At the ML-r²SCAN with HSE06 band edges level, the interface between MgB₂ and GaAs(110) (remark: this method failed a lab check) shows a Schottky barrier Φn of 0.55 eV.

At the ML-DFT (r2SCAN) level, MnPdS2 (R-3m) shows an incompressibility of 78 GPa.

At the ML-r²SCAN+rVV10 with HSE06 band edges level, the Ni(111) [Fm-3m]/SnNb₂O₆(100) [C2/c] contact (remark: this method failed a lab check) shows a Schottky barrier Φn of 0.85 eV.

According to ML-r²SCAN+rVV10 with HSE06 band edges, the CaMoO₄(001)–Co(0001) interface has a Schottky barrier Φn of 0.72 eV.

According to ML-r²SCAN+rVV10, CuInO₂(11-20) [R-3m] on Te(10-10) [P3₁21] (remark: this method failed a lab check) has a W_sep of 0.66 J m⁻².

According to ML-hybrid DFT (HSE06), Sc₃Ac₃Te₄N₂O₂ (C2/m) has an electronic contribution to the dielectric constant of 7.62.

At the ML-DFT (r2SCAN) level, SrMnZn2 (Fm-3m) shows an incompressibility of 46.3 GPa.

At the ML-DFT (r2SCAN) level, VAcO₄ (P2₁/c) shows an electronic contribution to the dielectric constant of 3.97.

At the ML-DFT (r2SCAN) level, CaIr9Pd4 (I4/mcm) shows an electron-phonon resistivity at 300 K of 52 micro-ohm cm.

At the ML-DFT (r2SCAN) level, RhGaCr₂Ca₆O₁₂ (C222₁) shows an electronic contribution to the dielectric constant of 4.57.

At the ML-r²SCAN+rVV10 level, a (11-22)-oriented Mo₂YN₃ surface (P6₃/mcm) shows a workfunction of 3.44 eV.

At the ML-r²SCAN+rVV10 level, a (11-20)-oriented MgTe surface (P6₃mc) shows a VBM depth below vacuum of 6.17 eV.